P63/mmc Ti2AlC(0001) on I4/mmm KAgO(110), fit 2; ML-r2SCAN+rVV10 with HSE06 band edges (remark: this method failed a lab check); electron Schottky barrier: 0.69 eV
Al0.125Ga0.875As0.9375P0.0625/In0.75Ga0.25P on InP(001); ML-HSE06 + SOC (remark: this method failed a lab check); valence band offset E<sub>v</sub>(Al<sub>0.125</sub>Ga<sub>0.875</sub>As<sub>0.9375</sub>P<sub>0.0625</sub>) − E<sub>v</sub>(In<sub>0.75</sub>Ga<sub>0.25</sub>P): 0.45 eV
KInAl2Te4 (space group I422); ML-DFT-r2SCAN; modulus of rigidity: 13.7 GPa
Y2Sc2Te2O (space group R3m); ML-DFT-r2SCAN; bulk modulus B: 78 GPa
Sc<sub>8</sub>Cu<sub>7</sub>O<sub>19</sub> (space group C2/c, #15); ML-DFT-r2SCAN; bulk modulus B: 163 GPa
La<sub>2</sub>PaSbO<sub>8</sub> (space group Cc, #9), native O interstitial, under the most favorable growth conditions for the defect; ML-r2SCAN with HSE06 band edges (remark: further charges may be stable); defect formation energy with E<sub>F</sub> halfway between the VBM and CBM: 1.41 eV
Hf<sub>3</sub>TiO<sub>8</sub> (space group P-43m, #215), T/K = 300; ML-DFT-r2SCAN; lattice thermal conductivity κ<sub>l</sub> in the absence of isotopic disorder: 3.9 W/m-K
Ca<sub>2</sub>Mg<sub>13</sub>Si<sub>5</sub>As<sub>14</sub> (space group R3, #146), (4-1-32) slab, from the bulk band edges; ML-DFT-r2SCAN; ionization potential: 4.67 eV
Li<sub>3</sub>Cu<sub>7</sub>P<sub>4</sub> (space group C2/m, #12); ML-DFT-r2SCAN; predicted electronic band gap: 0.00 eV
AuAl<sub>2</sub> (space group Fd-3m, #227), Al and Au on each other's sites, charge: 0; ML-DFT-r2SCAN; energy cost of swapping two nearby atoms: 1.97 eV
CsMg12O10F5 (space group P4/mmm); ML-DFT-r2SCAN; modulus of rigidity: 64 GPa
SrZr(PO<sub>4</sub>)<sub>2</sub> (space group P-1, #2), (001) slab, from the bulk band edges; ML-DFT-r2SCAN; ionization potential: 8.30 eV